Estimates from a network trained on simulations for known or invented materials.

We ran ML-r²SCAN shifted to the HSE06 gap on ordered Na0.75Li0.25Al0.75Ga0.25H4 (P21, No. 4) and found that its absorption threshold for vertical transitions at α = 1 μm⁻¹ is 5.71 eV.

When Zn2Cu4SO7 (I41/amd, No. 141) is calculated with ML-r²SCAN shifted to the HSE06 gap, the absorption threshold for vertical transitions at α = 1 μm⁻¹ is 2.46 eV.

We ran ML-r²SCAN+rVV10 shifted to the HSE06 gap on Cs2MgTe2S4 (C2/m, No. 12) and found that its absorption threshold for vertical transitions at α = 1 μm⁻¹ is 1.92 eV.

When InCTeO3F3 (P-1, No. 2) is calculated with ML-r²SCAN+rVV10 shifted to the HSE06 gap, the absorption threshold for vertical transitions at α = 1 μm⁻¹ is 4.82 eV.